Estimated by a model fitted to DFT

ML-r2SCAN+rVV10 predicts that the Gd2BiO2(001) (I4/mmm)/Fe4N(111) (Pm-3m) interface has a work of separation of 3.09 J/m².

ML-r2SCAN+rVV10 predicts that the Nb2GaC(0001) (P6_3/mmc)/Ge(110) (Fd-3m) interface (remark: this method failed a lab check: work of separation) has a work of separation of 3.67 J/m².

ML-r2SCAN+rVV10 gives R-3m Ge4As2Te7(0001) on R-3m CsICl2(11-20) a work of separation of 0.23 J/m².

ML-r2SCAN+rVV10 predicts that the Ti2AlN(0001) (P6_3/mmc)/SrGa2Te4(010) (Cccm) interface (remark: this method failed a lab check: work of separation) has a work of separation of 1.83 J/m².